These calculated values have been blurred a little, so none is exact

Mo (Im-3m), Au migration by the vacancy mechanism, bcc, on Mo's site, paired with a vacancy of Mo; approximate r2SCAN; rate-limiting migration barrier (in all three dimensions) 1.74 eV
wurtzite AlN, nearest-neighbour pair of Y substituting for Al and one N atom in an interstitial position; approximate HSE06; location of ε(+1/0) above the valence band edge 1.8 eV
zinc-blende ZnS, extra H atom between lattice sites next to a single Al atom replacing Zn; approximate HSE06; binding energy evaluated at the valence band's top -0.19 eV
ZnO (P63mc), Au(i) carrying total charge +1, wurtzite; approximate r2SCAN; hopping barrier for long-range diffusion (in all three dimensions) 0.87 eV
TiSi2, Ti-site Mn with an adjacent Ti vacancy, C54; approximate r2SCAN; migration barrier (along [0 1 1]) 4.14 eV
bixbyite Sc2O3, Mg_Sc substitution next to a H_i interstitial; approximate HSE06; energy gain upon Mg_Sc(-1) + H_i(-1) → Mg_Sc–H_i(-2) -0.26 eV
WS2 (P63/mmc), Zn(i), q = 0, bulk 2H; approximate r2SCAN; rate-limiting migration barrier (within the (0 0 1) plane) 0.91 eV
diamond, C_i-C_i complex; approximate HSE06; fixed-charge binding energy for C_i(0) + C_i(0) → C_i–C_i(0) 6.9 eV